ML estimates for possibly hypothetical materials (not calculations):

| Crystal | Symmetry | System | Method | Remark | Result |
|---|---|---|---|---|---|
| a-Mg–Al–Ta–O (24.3 at.% Mg, 18.1 at.% Al, 1.8 at.% Ta and 55.8 at.% O) | - | - | ML-DFT-r2SCAN | a learned potential made the glass | estimated Eg (with band tails) 3.74 eV |
| a-MoSeS (atomic ratio Mo:Se:S = 6:46:48) | - | - | ML-r2SCAN+rVV10 | a learned potential made the glass | Young's modulus 11.9 GPa |
| a-Si–Sr–Al–O (18.1 at.% Si, 15.4 at.% Sr, 5.9 at.% Al and 60.6 at.% O) | - | - | an ML model of a learned potential | - | density ρ 3.33 g/cc |
| amorphous Mg38Y33La19Sb10 oxide | - | - | ML-DFT-r2SCAN | a learned potential made the glass | energy of formation -3.13 eV atom⁻¹ |
| HfV2Ta | P-6m2 | - | ML-DFT-PBEsol | - | bulk modulus 165 GPa |
| LiCaZn(BF4)F4 | I-4m2 | (118) surface | ML-DFT-r2SCAN | - | surface energy per unit area 0.44 J m-2 |
| rhombohedral SnBiSe2I(11-20) | #160 | - | ML-r2SCAN+D4 | - | surface energy per unit area 0.38 J m-2 |
| RhPb2/AlP(110) | - | - | ML-DFT-r2SCAN | - | specific interface energy γi 0.78 J m-2 |
| amorphous Nb75Si19Ti6 oxide | - | - | ML-r2SCAN+rVV10 | a learned potential made the glass | Young's modulus 64 GPa |
| Pd2B/F-terminated diamond(001) | - | - | ML-r2SCAN with HSE06 band edges | this method failed a lab check | φBn 1.34 eV |
| rhombohedral Al7ScO12 | #161 | - | ML-DFT-r2SCAN | - | formation enthalpy -3.36 eV atom⁻¹ |
| SiO2(001) (P4_12_12)/orthorhombic CaBi2Ta2O9(100) interface | - | - | ML-r2SCAN+rVV10 | this method failed a lab check | work of separation W_sep 2.51 J m-2 |
| hexagonal Ni3Cs2S4 | #194 | H dopant on a S site | ML-r2SCAN+rVV10 with HSE06 band edges | further charges may be stable | (+/0) level relative to the valence band maximum 0.79 eV |
| trigonal Li2NH3Te(0001) | #156 | - | ML-DFT-r2SCAN | - | E_vac − E_VBM 3.66 eV |
| As(0001)/ML SnS2 | - | - | ML-r2SCAN+rVV10 | - | unrelaxed work of adhesion 0.30 J m-2 |
| amorphous Ti0.6Hf0.4O2 on monolayer MoS2 | - | - | ML-r2SCAN with hybrid band edges | a learned potential made the glass; this method failed a lab check | conduction band offset (Ti0.6Hf0.4O2 minus MoS2) 0.94 eV |